Estimates for ideal, clean interfaces

At the ML-estimated r2SCAN+rVV10 level, P4/mmm MnPd(110) on P42/mnm GeO2(100) (remark: this method failed a lab check: work of separation) shows an ideal work of separation of 1.55 J m⁻².
At the ML-estimated r2SCAN+rVV10 level, a γ′-Cu₃Al(100)/cubic TbHg(111) junction shows an ideal work of separation of 2.35 J m⁻².
At the ML-estimated r2SCAN+rVV10 level, Y(0001) on HfO2(001) (tetragonal zirconia structure) (remark: this method failed a lab check: a work of adhesion's change between two substrates) shows an ideal work of separation of 2.2 J m⁻².
At the ML-estimated r2SCAN+rVV10 level, a cubic SrTiO₃(100)/tetragonal BaSrTi₂O₆(110) [perovskite (100)] junction shows an ideal work of separation of 2.93 J m⁻².
According to ML-estimated r2SCAN+rVV10, a zircon-type HfSiO₄(110)/fergusonite GdNbO₄(010) junction has an ideal work of separation of 1.03 J m⁻².
According to ML-estimated r2SCAN+rVV10, Tl(0001) in contact with Ta₂Si(101) (remark: this method has passed no lab check, and failed one on pairs that react) has an ideal work of separation of 1.68 J m⁻².
According to ML-estimated r2SCAN+rVV10, an α-Pt₂Si(101)/cubic V₃Sb(111) junction has an ideal work of separation of 4.15 J m⁻².
According to ML-estimated r2SCAN+rVV10, I-4 Cu2ZnSnS4(100) on Fd-3m MgSc2S4(100) has an ideal work of separation of 1.13 J m⁻².
According to ML-estimated r2SCAN+rVV10, a tetragonal ZrH₂(101)/monoclinic InGa₃N₄(010) [wurtzite (11-20)] junction (remark: this method failed a lab check: work of separation) has an ideal work of separation of 2.07 J m⁻².
According to ML-estimated r2SCAN+rVV10, an orthorhombic LaFeO₃(110)/cubic InSb(111)A junction has an ideal work of separation of 0.82 J m⁻².
At the ML-estimated r2SCAN+rVV10 level, Au(111) in contact with Li₃PO₄(110) (remark: this method failed a lab check: a work of adhesion's change between two substrates) shows an ideal work of separation of 0.48 J m⁻².
According to ML-estimated r2SCAN+rVV10, a tetragonal PbTiO₃(100)/double perovskite Ca₃WO₆(001) junction has an ideal work of separation of 2.94 J m⁻².
At the ML-estimated r2SCAN+rVV10 level, a delafossite PtCoO₂(01-12)/cubic Ir(111) junction shows an ideal work of separation of 2.88 J m⁻².
According to ML-estimated r2SCAN+rVV10, a γ′-Cu₃Al(001)/tetragonal TaMoN(001) junction has an ideal work of separation of 1.79 J m⁻².
According to ML-estimated r2SCAN+rVV10, a rutile RuO₂(110)/tetragonal Ba₂HfS₄(001) junction (remark: this method failed a lab check: work of separation) has an ideal work of separation of 1 J m⁻².
According to ML-estimated r2SCAN+rVV10, a tetragonal W₂B(211)/orthorhombic Pd₃S(001) junction has an ideal work of separation of 3.62 J m⁻².